Estimates for ideal, clean interfaces

ML-estimated r²SCAN+rVV10 predicts that orthorhombic Pd2B (110) grown on hexagonal ZnO (10-10) (remark: this method failed a lab check: work of separation) has a work of separation of 1.37 J/m².
ML-estimated r²SCAN+rVV10 gives P42/mnm MgF2(110) on Cmc21 Ag2GeS3(010) a work of separation of 0.59 J/m².
ML-estimated r²SCAN+rVV10 predicts that α-MoGe2 (101) grown on cubic LuPd (100) has a work of separation of 3.57 J/m².
ML-estimated r²SCAN+rVV10 gives Hf (0001)/V2C (110) (remark: this method has passed no lab check, and failed one on pairs that react) a work of separation of 4.24 J/m².
ML-estimated r²SCAN+rVV10 predicts that fcc Pd (111) grown on cubic YP (100) has a work of separation of 2.77 J/m².
ML-estimated r²SCAN+rVV10 gives hexagonal ZrNi3 (10-11) grown on hexagonal Zr (10-10) a work of separation of 4.93 J/m².
ML-estimated r²SCAN+rVV10 predicts that orthorhombic AlInN2 (110) [wurtzite (10-10)] grown on cubic GaN (111)B has a work of separation of 2.94 J/m².
ML-estimated r²SCAN+rVV10 gives Pb (001)/BaO-terminated BaSnO3 (001) (remark: this method failed a lab check: a work of adhesion's change between two substrates) a work of separation of 0.52 J/m².
ML-estimated r²SCAN+rVV10 predicts that cubic LuMg (100) grown on orthorhombic NiGe (001) has a work of separation of 3.23 J/m².
ML-estimated r²SCAN+rVV10 predicts that MAX-phase Ti2GaN (0001) grown on orthorhombic BaPd (010) has a work of separation of 1.44 J/m².
ML-estimated r²SCAN+rVV10 predicts that Fm-3m Ir2P(100) on Cmcm Sr2Ta2O7(010) (remark: this method failed a lab check: work of separation) has a work of separation of 0.96 J/m².
ML-estimated r²SCAN+rVV10 gives Im-3m W(110) on Pm-3n Cr3Si(110) a work of separation of 6.47 J/m².
ML-estimated r²SCAN+rVV10 gives V (110)/YSi (010) (remark: this method has passed no lab check, and failed one on pairs that react) a work of separation of 2.63 J/m².
ML-estimated r²SCAN+rVV10 predicts that P-6m2 TaN(10-10) on Fm-3m Co2MnGa(110) has a work of separation of 2.64 J/m².
ML-estimated r²SCAN+rVV10 gives Im-3m Na(100) on Cmcm VB(111) a work of separation of 1.23 J/m².
ML-estimated r²SCAN+rVV10 gives Ni(111) on YVO4(110) (zircon structure) (remark: this method failed a lab check: a work of adhesion's change between two substrates) a work of separation of 1.16 J/m².
ML-estimated r²SCAN+rVV10 gives bcc W (111) grown on orthorhombic HfTe5 (010) a work of separation of 1.88 J/m².
ML-estimated r²SCAN+rVV10 gives hexagonal MgB2 (0001) grown on rhombohedral RbTmS2 (0001) (remark: this method failed a lab check: work of separation) a work of separation of 0.57 J/m².
ML-estimated r²SCAN+rVV10 gives cubic CoGa (110) grown on orthorhombic Sn2S3 (001) (remark: this method failed a lab check: work of separation) a work of separation of 0.72 J/m².
ML-estimated r²SCAN+rVV10 predicts that Pna21 BiInO3(110) on P-3m1 BaMg2P2(10-11) has a work of separation of 1.01 J/m².
ML-estimated r²SCAN+rVV10 gives P63/mcm Ta5N6(0001) on R-3m B6O(0001) (remark: this method failed a lab check: work of separation) a work of separation of 3.05 J/m².
ML-estimated r²SCAN+rVV10 predicts that rhombohedral Ga2O3 (01-12) grown on monoclinic Ta2O5 (100) has a work of separation of 2.93 J/m².
ML-estimated r²SCAN+rVV10 predicts that Ir (001)/Hf-terminated SrHfO3 (101) (remark: this method failed a lab check: a work of adhesion's change between two substrates) has a work of separation of 1.93 J/m².
ML-estimated r²SCAN+rVV10 predicts that tetragonal Si3Ge (110) [diamond structure (100)] grown on orthorhombic BaTiO3 (010) has a work of separation of 1.34 J/m².